Task: estimate the ML-r²SCAN+rVV10 result for rhombohedral CdIn₂Cl₆ [R3].
Answer: valence-band hole effective mass 2.07 m0